Task: estimate the ML-r2SCAN+rVV10 shifted to the HSE06 gap result for C6H9BrINO (P21/c).
Answer: direct-transition absorption onset at α = 10 × 10⁴ cm⁻¹ 4.29 eV